Estimates for ideal, clean interfaces

ML-r2SCAN+rVV10 run on I-4 Zr3Te(110) on Pm-3m CsPbCl3(110) (remark: this method failed a lab check: work of separation) finished: work of separation (WoS) = 1.73 J/m²
ML-r2SCAN+rVV10 run on orthorhombic palladium tetrafluoride (110)/orthorhombic strontium zinc oxide (001) interface finished: work of separation (WoS) = 2.25 J/m²